V5Si3/GaN(0001) interface
functional: ML-DFT-r2SCAN
interface energy E_int: 2.19 J/m^2

W5Si3/O-terminated diamond(001) interface
functional: ML-DFT-r2SCAN
interface energy E_int: -1.52 J/m^2

VPt3 on AlGaAs2(001)
functional: ML-DFT-r2SCAN
interface energy E_int: 0.29 J/m^2

Sc5Si3/6H-SiC(0001) interface
functional: ML-DFT-r2SCAN
interface energy E_int: 1.60 J/m^2

Ti2In5 on InAlP2(110)
functional: ML-DFT-r2SCAN
interface energy E_int: 0.72 J/m^2

TiPt3/ZnO(10-10) interface
functional: ML-DFT-r2SCAN
interface energy E_int: 0.51 J/m^2

HfNi2Ga/c-BN(001) interface
functional: ML-DFT-r2SCAN
interface energy E_int: 3.74 J/m^2

GdB6 on GaN(000-1)
functional: ML-DFT-r2SCAN
interface energy E_int: 1.38 J/m^2

TiB2/α-Ga2O3(11-20) interface
functional: ML-DFT-r2SCAN
interface energy E_int: -1.43 J/m^2

NiAs/Cd2SeTe(001) interface
functional: ML-DFT-r2SCAN
interface energy E_int: 0.86 J/m^2

Ni3B on Ga2AsP(110)
functional: ML-DFT-r2SCAN
interface energy E_int: 0.92 J/m^2

NbGe2/Ga2AsP(110) interface
functional: ML-DFT-r2SCAN
interface energy E_int: 1.09 J/m^2

PdSn3/Ga2AsSb(001) interface
functional: ML-DFT-r2SCAN
interface energy E_int: 0.49 J/m^2

YTe/GaAs(001) interface
functional: ML-DFT-r2SCAN
interface energy E_int: -0.21 J/m^2

ScPd3/AlN(0001) interface
functional: ML-DFT-r2SCAN
interface energy E_int: 1.71 J/m^2

Ta2Ni/Ga2AsSb(110) interface
functional: ML-DFT-r2SCAN
interface energy E_int: 0.78 J/m^2